Surrogate-model predictions

## monoclinic HfO2 in P21/c, Ba on the Hf sublattice with a single Sr atom replacing Hf as its nearest neighbour
surrogate HSE06 results
neutral binding energy: 1.71 eV